Surrogate-model predictions

At the ML-estimated r2SCAN+rVV10 level, an orthorhombic NiGe(101)/fcc Cu(100) junction shows a W_sep of 2.93 J/m^2.

According to ML-estimated r2SCAN+rVV10, a fluorite-type NiSi2(110)/hexagonal NiAs(10-11) junction has a W_sep of 2.3 J/m^2.

At the ML-estimated r2SCAN+rVV10 level, a L12 NbIr3(110)/tetragonal CuAlS2(101) junction (remark: this method failed a lab check: work of separation) shows a W_sep of 2.29 J/m^2.

At the ML-estimated r2SCAN+rVV10 level, a cubic PbSe(110)/half-Heusler TmNiSb(110) junction shows a W_sep of 1.9 J/m^2.